Values estimated by a neural network for real and hypothetical materials.

At the ML-r²SCAN+rVV10 level, the (100) facet of Nb2HfO7 (Pnma, No. 62) shows a surface energy of 0.9 J/m².

At the ML-r²SCAN+rVV10 with HSE06 band edges level, monoclinic Cu2SiSe3(010) deposited on orthorhombic BaTiO3(010) shows a valence offset (film less substrate) of 3.0 eV.